Estimated by a model fitted to DFT

- InGaZnO4 in P2/m, Ca_In–Si_O complex, ordered alloy structure: surrogate hybrid DFT (HSE06) binding energy (positive if they attract) (Ca_In(-1) + Si_O(0) → Ca_In–Si_O(-1)) -0.03 eV
- 4H-SiC, O_C–Te_Si complex: ML-hybrid DFT (HSE06) (remark: shallow levels aren't counted) transition level above valence band (+2/+1) 2.18 eV
- BN in F-43m, Si on B's site next to interstitial F: estimated hybrid DFT (HSE06) binding energy (positive if they attract) (between neutral defects) 5.7 eV
- C in Fd-3m, Ti migration by the interstitial mechanism, diamond-cubic, charge +2: ML-predicted DFT (r2SCAN) migration barrier 2.15 eV
- alpha-Al2O3, O_Al–P_Al complex: estimated hybrid DFT (HSE06) (remark: shallow levels aren't counted) transition level above valence band (+1/0) 4.22 eV
- SrTiO3 in I4/mcm, diffusion of interstitial indium, tetragonal, 1+ charge state: surrogate DFT (r2SCAN) migration barrier 1.05 eV
- Si, Co_i–Si_i complex: ML-estimated hybrid DFT (HSE06) binding energy (positive if they attract) (Fermi level at the valence band's top) -0.28 eV
- ordered Hf0.5Zr0.5O2 in Pc, N_O–Na_Zr complex, ordered alloy structure: ML-predicted hybrid DFT (HSE06) (remark: shallow levels aren't counted) transition level above valence band (+1/0) 2.05 eV
- monoclinic HfO2 in P21/c, P on Hf's site next to interstitial H: surrogate hybrid DFT (HSE06) binding energy (positive if they attract) (P_Hf(-1) + H_i(-1) → P_Hf–H_i(-2)) 0.99 eV
- zinc-blende GaAs in F-43m, F on As's site next to Si on Ga's site: ML-hybrid DFT (HSE06) (remark: shallow levels aren't counted) transition level above valence band (-1/-3) 1.34 eV
- wurtzite GaN in P63mc, Li on Ga's site next to interstitial N: ML-estimated hybrid DFT (HSE06) (remark: shallow levels aren't counted) transition level below conduction band (+1/0) 1.81 eV
- 2H-WS2, Na_W–v_S complex: ML-hybrid DFT (HSE06) (remark: shallow levels aren't counted) transition level above valence band (-1/-2) 0.94 eV